{"compound": "HfTaVO6", "space_group": "P21", "method": "ML-r2SCAN+U and HSE06", "infrared intensity I_IR of the strongest IR-active phonon [km/mol]": 1812}
{"compound": "SrYAgSe2S", "space_group": "Cmcm", "system": "(011) face, from the bulk band edges", "method": "ML-HSE06", "electron affinity (EA) [eV]": 3.8}
{"compound": "IrCo5", "space_group": "Cmmm", "method": "ML-r²SCAN", "magnitude of the spin polarization at the Fermi level [%]": 58}
{"compound": "Y2PtZn", "space_group": "Amm2", "method": "ML-r²SCAN", "single-crystal elastic constant C13 [GPa]": 67}
{"compound": "La2Ir4Ge3Ho", "space_group": "P-4m2", "method": "ML-r²SCAN", "remark": "probably metallic, and in good metals electrons carry most of the heat", "minimum lattice thermal conductivity [W/mK]": 0.63}
{"compound": "Sr2MgAl6", "space_group": "P-3m1", "method": "ML-r²SCAN", "ω_p,max [eV]": 4.6}
{"compound": "CeTh6Si3PS4", "space_group": "I41/amd", "method": "ML-r²SCAN", "Young's modulus [GPa]": 133}
{"compound": "cubic ScAs(100)/cubic PbTe(100) interface", "method": "ML-r2SCAN+rVV10", "dipole potential step across the interface [eV]": 0.1}